Estimated by a model fitted to DFT

According to ML-predicted r2SCAN+rVV10, a film of zirconium ditelluride (0001) [P-3m1] on lanthanum yttrium oxide (110) [Pnma] (remark: this method failed a lab check: work of separation) has a work of separation of 0.38 J m⁻². According to ML-predicted r2SCAN+rVV10, a film of strontium cyanamide (01-12) [R-3m] on calcium monophosphide (10-10) [P-62m] has a work of separation of 0.94 J m⁻². According to ML-predicted r2SCAN+rVV10, a film of Zr3AlN(001) [Cmcm] on iron platinum (001) [P4/mmm] has a work of separation of 4.29 J m⁻². At the ML-predicted r2SCAN+rVV10 level, Pm-3m NdCd(111) on P63/mmc MoS2(0001) (remark: this method failed a lab check: work of separation) shows a work of separation of 1.53 J m⁻².